Predictions of a model fitted to DFT (not calculations).

ML-r2SCAN and r2SCAN+rVV10 run on B₆H₈C₇IN₇ (P1) finished: static dielectric constant κ = 4.4
ML-r2SCAN+U and HSE06 run on Nb₂TiNaO₆ (P1̄) finished: static dielectric constant κ = 17
ML-r²SCAN run on Y₂GaO₇Si (P1̄) finished: static dielectric constant κ = 12
ML-r2SCAN+U, with HSE06's ε∞ run on Na₄H₂O (Pbam) finished: static dielectric constant κ = 7